fcc Pd(111)/orthorhombic Nb$_3$B$_4$(001) junction by ML-r2SCAN+rVV10 (remark: this method failed a lab check) -> work of separation 4.88 J/m²
monoclinic Al$_2$O$_3$(100)/rhombohedral MgPSe$_3$(0001) junction by ML-r2SCAN+rVV10 (remark: this method failed a lab check) -> work of separation 0.30 J/m²
monoclinic AlGa$_3$N$_4$(010) [wurtzite (11-20)]/cubic ZnGa$_2$O$_4$(110) junction by ML-r2SCAN+rVV10 (remark: this method failed a lab check) -> work of separation 2.01 J/m²
cubic TiW(100) [bcc (100)]/rhombohedral RbTmO$_2$(0001) junction, lattice match 3 by ML-r2SCAN+rVV10 (remark: this method failed a lab check) -> work of separation 0.31 J/m²